| crystal | symmetry | case | method | remark | result |
|---|---|---|---|---|---|
| MgPd2Te6 | R-3 | - | ML-PBEsol | - | resistivity at 300 K 55 μΩ cm |
| amorphous Ag–Se (27 at.% Ag and 73 at.% Se) | - | - | ML-r2SCAN with HSE06's shift | a learned potential made the glass; this method failed a lab check | estimated Tauc gap 0.75 eV |
| Tb2Mg | Pnma | (112) surface plane | ML-r2SCAN | - | surface energy 1.04 J/m2 |
| La2CaO4 | Pnma | - | ML-r2SCAN, averaged at 300 K, over all directions | - | mean hole mass 2.98 mₑ |
| MnO | Fm-3m | point defect C_O | ML-HSE06 | further charges may be stable | transition level above valence band (0/-1) 1.49 eV |
| thortveitite-type In2Si2O7 (110)/trigonal MgCl2 (0001) | - | - | ML-r2SCAN+rVV10 | this method failed a lab check | work of separation 0.25 J/m² |
| C2/m Zn2V2O7(021) on Fdd2 PdF4(100) | - | - | ML-r2SCAN+rVV10 with HSE06 band edges | - | valence offset (film less substrate) 0.68 eV |
| CaO | Fm-3m | (001) surface plane | ML-r2SCAN | - | ionization potential 4.26 eV |